Surrogate-model predictions

We ran ML-r2SCAN+rVV10 on hexagonal Sr(0001) grown on cubic NbN(100) and found that its interface separation energy is 1.18 J/m². When α-W(110) grown on orthorhombic antiperovskite Ca3AsN(110) is calculated with ML-r2SCAN+rVV10 (remark: this method failed a lab check: work of separation), the interface separation energy is 1.57 J/m². When P63/mmc Ti(10-10) on F-43m YPtSb(100) is calculated with ML-r2SCAN+rVV10 (remark: this method failed a lab check: work of separation), the interface separation energy is 3.23 J/m². We ran ML-r2SCAN+rVV10 on Fd-3m Si(110) on Pnma YF3(010) and found that its interface separation energy is 0.44 J/m². We ran ML-r2SCAN+rVV10 on the Ce(001)–BaO(110) interface (remark: this method failed a lab check: a work of adhesion's change between two substrates) and found that its work of interfacial separation per unit area is 1.6 J/m². We ran ML-r2SCAN+rVV10 on rutile RuO2(101) grown on tetragonal Ti5Se4(110) and found that its interface separation energy is 2.41 J/m². When hexagonal MgB2(10-11) grown on cubic RuAl(110) is calculated with ML-r2SCAN+rVV10, the interface separation energy is 3.7 J/m². When trigonal V6C5(0001) grown on cubic HoTe(100) is calculated with ML-r2SCAN+rVV10, the interface separation energy is 2.2 J/m². When P-3m1 Co2AlSi2(0001) on P-3m1 Nd2O3(0001) is calculated with ML-r2SCAN+rVV10 (remark: this method failed a lab check: work of separation), the interface separation energy is 1.73 J/m². We ran ML-r2SCAN+rVV10 on bct Pa(110) grown on orthorhombic SrCaGe(001) (remark: this method failed a lab check: work of separation) and found that its interface separation energy is 1.72 J/m². When I4/mmm Cs2HgO2(001) on Pm-3m KHgF3(100) is calculated with ML-r2SCAN+rVV10, the interface separation energy is 1.25 J/m². We ran ML-r2SCAN+rVV10 on orthorhombic InVO4(010) grown on zircon-type ZrSiO4(100) and found that its interface separation energy is 2.27 J/m². When Fm-3m NiSi2(111) on Imm2 Cu2SnTe3(101) is calculated with ML-r2SCAN+rVV10, the interface separation energy is 1.22 J/m². When hexagonal PdTe(10-10) grown on hexagonal MnSb(10-10) is calculated with ML-r2SCAN+rVV10, the interface separation energy is 1.6 J/m². We ran ML-r2SCAN+rVV10 on P43212 Cu2S(101) on Fm-3m K2Te(110) and found that its interface separation energy is 0.54 J/m². When antifluorite Rh2P(111) grown on rhombohedral RbLuO2(10-14) is calculated with ML-r2SCAN+rVV10 (remark: this method failed a lab check: work of separation), the interface separation energy is 0.88 J/m².